Every entry in this file is a machine-learned estimate of what the listed functional would return, not a calculated or measured result. Some random noise has been added.

Evaluating the complex binding energy (sum of the two neutral formation energies minus that of the neutral pair) for the 1NN complex of hydrogen on the Se sublattice with an extra platinum atom on the monolayer in WSe2 monolayer with ML-predicted HSE06 gives 3.01 eV.
According to ML-predicted HSE06, the complex binding energy for neutral defects (positive means attraction) for the Fe interstitial adjacent to the Mo interstitial in rutile O2Sn (P4_2/mnm) equals -0.3 eV.
In ML-predicted HSE06, the binding energy of the complex (positive if bound) for neutral defects associated with the Ni-Ni pair (Ni_{Ga}–Ni_{i}) in monoclinic Ga2O3 is about 0.9 eV.
This section concerns the gold-silicon pair (Au_{In}–Si_{P}) in In1 P1, whose association energy for neutral defects (isolated defects minus complex) in ML-predicted HSE06 is 0.7 eV.
